According to ML-r²SCAN, Hg dissolved in Pd at 600 K has a free energy of segregation to grain boundaries of -0.2 eV.